Provenance: each value below was estimated by a machine-learned model emulating the named method, and none was calculated or measured. Some random noise has been added.

This section concerns an interstitial Ag atom at the interface between PdGe (MnP type) and Si(100) (remark: an idealized interface), whose best-site segregation energy (interface minus semiconductor interior) in estimated r²SCAN is about -2.3 eV.
Our estimated r²SCAN estimate of the best-site segregation energy (interface minus semiconductor interior) for the Ni_i defect at the Si(100) face beneath a layer of RhSi (remark: an idealized interface) is about -2.3 eV.
Next is Ag (fcc) on Ge(111) with Ti at an interstitial site at the interface (remark: an idealized interface), where estimated r²SCAN puts the energy of segregation (dopant at the optimal interface site minus dopant in the semiconductor) at -1.6 eV.
Our estimated r²SCAN estimate of the interfacial segregation energy for one N atom in an interstitial position at an interface site in the Al2Hf2O7/Si(100) stack (remark: an idealized interface; a learned potential made the glass) is about -1.1 eV.
At the estimated r²SCAN level, the solute segregation energy (energy with the dopant at its preferred interface site less that with it in the semiconductor) for the Zn_Si substitutional defect at the interface that Si(100) forms with PdSn3 (remark: an idealized interface) is -2.06 eV.
With estimated r²SCAN, the dopant segregation energy for substitutional Sb on the Ge site located at the Ge(111)/Mo3Si (A15) boundary (remark: an idealized interface) is -1.1 eV.
For the Co_i defect in the interfacial region of Lu/Si(111) (remark: an idealized interface), the dopant segregation energy expected from estimated r²SCAN is about -2.5 eV.
Within the estimated r²SCAN approximation, the segregation energy (energy change on moving the dopant from inside the semiconductor to its most stable interface site) for the Cl interstitial at the junction of Ir (fcc) and Si(111) (remark: an idealized interface) takes the value -2.96 eV.
We report the estimated r²SCAN bulk-to-interface transfer energy (dopant energy at the best interface site minus that in the semiconductor) for the Ru interstitial at an interface site in the Ta (bcc)/Ge(111) stack (remark: an idealized interface) as about -2.5 eV.
According to estimated r²SCAN, the dopant segregation energy for Cu at an interstitial site located at the Si(100)/Hf5Ga3 (relaxed from COD 1523286) boundary (remark: an idealized interface) equals about -1.8 eV.
Question: For a substitutional Te atom located at the Si(100)/Os boundary (remark: an idealized interface), what is the energy of segregation (dopant at the optimal interface site minus dopant in the semiconductor) in estimated r²SCAN? Answer: -2.7 eV.
For the Al_i defect at an interface site in the PdGe (MnP type)/Si(111) stack (remark: an idealized interface), estimated r²SCAN gives the interfacial segregation energy as -2.3 eV.
Turning to one Pd atom in an interstitial position at the boundary between Si(111) and a film of VGe2 (remark: an idealized interface), the estimated r²SCAN bulk-to-interface segregation energy amounts to about -1.8 eV.
